| crystal | space group | theory | intraband plasma frequency [eV] |
|---|---|---|---|
| Mg$_{2}$Ir$_{4}$Au$_{3}$ | No. 12 | ML-r2SCAN | 3.56 |
| UCu4Ag | F-43m | ML-r2SCAN | 2.19 |
| BaLa2Al12Pd6Au3 | P4/mmm | ML-r2SCAN | 4.56 |
| Y$_{3}$Ti$_{3}$NiGeIr$_{8}$ | No. 12 | ML-r2SCAN | 2.68 |
| AgGaSn$_{3}$ | No. 12 | ML-r2SCAN | 5.64 |
| Ca$_{2}$Au$_{2}$Ga$_{3}$ | No. 12 | ML-r2SCAN | 4.73 |
| PdPt$_{5}$Bi | No. 123 | ML-r2SCAN | 5.08 |
| monoclinic ordered ScZr$_{0.5}$Ti$_{0.5}$P$_{2}$ | P2/m | ML-r2SCAN | 4.55 |
| Hf7Ti2Al20B18W3 | I4mm | ML-r2SCAN | 2.79 |
| Zr$_{2}$RuSi$_{2}$ | No. 71 | ML-r2SCAN | 3.63 |
| Dy-In-Al compound DyIn5Al3 | I4/mmm, no. 139 | ML-r2SCAN | 5.32 |
| Pd$_{6}$PtZn | No. 123 | ML-r2SCAN | 5.06 |
| Zn$_{3}$In$_{3}$Ni$_{5}$SnRh$_{4}$ | No. 65 | ML-r2SCAN | 4.03 |
| Sm$_{2}$Sc$_{3}$Nb$_{3}$N$_{2}$ | No. 10 | ML-r2SCAN | 2.51 |
| Sm$_{2}$ZrFe$_{14}$P$_{9}$ | No. 44 | ML-r2SCAN | 1.36 |
| ErCoC$_{2}$ | No. 38 | ML-r2SCAN | 2.34 |